Surrogate-model predictions for possibly hypothetical materials (not first-principles results):

Calculations on Pb(111)/LaOCl(001) (matlockite type) with ML-r2SCAN+rVV10 (remark: this method failed a lab check) yield a work of separation W_sep of 0.3 J/m2. With ML-r2SCAN, we obtain for Os3Te8 (space group R-3) a bulk modulus K of 88 GPa. Calculations on InIr2Mg13Sc13 (space group C2) with ML-r2SCAN yield a predicted band gap of 0.0 eV. Calculations on the (001) surface of BaCaZn2Ni2O6 (space group Immm) with ML-r2SCAN+U+rVV10 yield an E_vac − E_VBM of 2.8 eV. Calculations on the diamond(001)–TiRe interface with ML-r2SCAN with HSE06 band edges (remark: this method failed a lab check) yield a Schottky barrier Φn of 4.1 eV. Calculations on the ZnCdSe (56.25% Zn)–GaPSb (43.75% Sb) heterointerface, coherently strained to (110)-oriented Ge with ML-HSE06 + spin-orbit coupling (remark: this method failed a lab check) yield a valence band discontinuity ΔEv (positive if higher in Zn0.5625Cd0.4375Se) of -1.1 eV. With ML-r2SCAN with HSE06 band edges, we obtain for Al on Zn's site in Mg3ZnO4 (space group Cm) (remark: further charges may be stable) a donor level (+/0) above Ev of 4.2 eV. With ML-r2SCAN, we obtain for the (001) surface plane of La2OU (space group P4/nmm) a surface energy γ of 0.8 J/m2.